Machine-learning estimates, not calculations

formula	functional	remark	ideal work of separation [J m⁻²]
NdHg(111)/ZrSi(010) interface	surrogate r2SCAN+rVV10	-	2
MoN(11-20)/SrTl(110) interface	surrogate r2SCAN+rVV10	-	2
TbMg(111)/Ti(0001) interface	surrogate r2SCAN+rVV10	-	2.6
CoGe2(110)/SrTa4O11(10-12) interface	surrogate r2SCAN+rVV10	this method failed a lab check: work of separation	1.3
Nb3Pt(110)/Hf2Te(100) interface	surrogate r2SCAN+rVV10	-	2.9
I4/mcm W5Si3(110) on P42/mnm IrO2(101)	surrogate r2SCAN+rVV10	-	3.9
AgGaS2(110)/Tm2O2S(0001) interface	surrogate r2SCAN+rVV10	-	0.7
SrNbO3(010)/TmAu(100) interface	surrogate r2SCAN+rVV10	-	2.5